Surrogate-model predictions

diamond cubic silicon, (S_Si + Fe_i) complex | ML-predicted HSE | binding energy ((S_Si-Fe_i)× from S_Si× + Fe_i×, energy cost of separating the pair): 0.96 eV
fluorite calcium fluoride, (Sb_Ca + Se_F) complex | surrogate HSE | binding energy ((Sb_Ca-Se_F)′′ from Sb_Ca′ + Se_F′, energy cost of separating the pair): 0.67 eV